Estimates, from a fitted model

ML-estimated fusion temperature [K]
Ge$_2$V$_2$O is 1542
Ta7N (Pnma) is 2553
Rb$_3$SmBr$_6$ is 1002
Rb$_3$EuCl$_6$ (Fm-3m) is 994
TmOs2 is 2717
Ag$_8$H$_4$BrF$_2$N is 694
Tl$_9$Hg$_2$I$_{15}$ is 573
Ni$_3$In$_2$O$_2$ (R-3m) is 1282
SbAu is 720
Rb$_3$TbI$_6$ is 933
Y$_4$Ge$_3$O$_{12}$ is 2068
Co2.3Ca0.7Se4 is 1256
Ta$_2$PdS$_7$ is 1388
Rb$_2$ZnF$_4$ is 958
EuIr2 is 2123
Rb$_2$Na$_2$SiSb$_6$O$_{13}$ is 944